Values estimated by a neural network:

Calculations on SrCe2Tl4Sb2S10 (Fdd2, No. 43) with ML-r2SCAN+SOC yield a conduction spin splitting coefficient α of 0.2389 eV Å. With ML-r2SCAN+SOC, we obtain for Cs3Cd2I3Cl4 (Immm, No. 71) a conduction spin splitting coefficient α of 0.0000 eV Å. Calculations on Li3AlAs2 (P-1) with ML-r2SCAN+SOC yield a conduction spin splitting coefficient α of 0.0000 eV Å. With ML-r2SCAN+SOC, we obtain for GaAtBr4 (C2/c, No. 15) a conduction spin splitting coefficient α of 0.0000 eV Å. Calculations on C4H11N9O8 (P-1, No. 2) with ML-r2SCAN+SOC yield a conduction spin splitting coefficient α of 0.0000 eV Å. Calculations on C6H10F4O6 (P1, No. 1) with ML-r2SCAN+SOC yield a conduction spin splitting coefficient α of 0.0477 eV Å. Calculations on ScTl2InTe6 (Immm, No. 71) with ML-r2SCAN+SOC yield a conduction spin splitting coefficient α of 0.0000 eV Å. With ML-r2SCAN+SOC, we obtain for SrSnF (R-3m, No. 166) a conduction spin splitting coefficient α of 0.0000 eV Å. With ML-r2SCAN+SOC, we obtain for Rb2KGaH6 (Fm-3m) a conduction spin splitting coefficient α of 0.0000 eV Å. With ML-r2SCAN+SOC, we obtain for GaBr3NS2Cl5 (P-1) a conduction spin splitting coefficient α of 0.0000 eV Å. With ML-r2SCAN+SOC, we obtain for Tl3AuSn4 (Pmmn, No. 59) a conduction spin splitting coefficient α of 0.0000 eV Å. Calculations on La2TiTePd2O12 (P21, No. 4) with ML-r2SCAN+SOC yield a conduction spin splitting coefficient α of 0.0636 eV Å. With ML-r2SCAN+SOC, we obtain for MgTi2ZnNi2O8 (P1, No. 1) a conduction spin splitting coefficient α of 0.0427 eV Å. With ML-r2SCAN+SOC, we obtain for SbTeO3 (R-3, No. 148) a conduction spin splitting coefficient α of 0.0000 eV Å. With ML-r2SCAN+SOC, we obtain for AsGaS3 (P-31m, No. 162) a conduction spin splitting coefficient α of 0.0000 eV Å. Calculations on KPaSe2S (Cmcm, No. 63) with ML-r2SCAN+SOC yield a conduction spin splitting coefficient α of 0.0000 eV Å. Calculations on C5H5ZnClN5O4 (P-1) with ML-r2SCAN+SOC yield a conduction spin splitting coefficient α of 0.0000 eV Å. With ML-r2SCAN+SOC, we obtain for Hf(MoO4)(OH)2 (Pnma, No. 62) a conduction spin splitting coefficient α of 0.0000 eV Å. Calculations on C11H13O5 (P-1, No. 2) with ML-r2SCAN+SOC yield a conduction spin splitting coefficient α of 0.0000 eV Å. With ML-r2SCAN+SOC, we obtain for C7H9BrLiAs (C2/c, No. 15) a conduction spin splitting coefficient α of 0.0000 eV Å. Calculations on CsTl2Sc3F12 (R-3m, No. 166) with ML-r2SCAN+SOC yield a conduction spin splitting coefficient α of 0.0000 eV Å. With ML-r2SCAN+SOC, we obtain for Cs2NaScCl6 (Fm-3m, No. 225) a conduction spin splitting coefficient α of 0.0000 eV Å. Calculations on C10H12LiN3O6 (P-1, No. 2) with ML-r2SCAN+SOC yield a conduction spin splitting coefficient α of 0.0000 eV Å. With ML-r2SCAN+SOC, we obtain for SrGdAgTe2Se (Cmcm) a conduction spin splitting coefficient α of 0.0000 eV Å.